1. CaAlSbF2 [P3m1]: ML-r2SCAN static k value 16.6
2. TbIr6B4 [P6/mmm]: ML-r²SCAN, quasi-harmonic to first order mean linear thermal expansion coefficient at 300 K from r2SCAN 6.1 ppm/°C
3. KLi11P4 [P3m1]: ML-r²SCAN+rVV10, quasi-harmonic to first order mean linear thermal expansion coefficient at 300 K from r2SCAN 25.8 ppm/°C
4. Th2ZnPt5SeO14 [P4_2nm], at 300 kelvin: ML-r2SCAN phonon thermal conductivity of the isotopically pure crystal 10.2 W/(m K)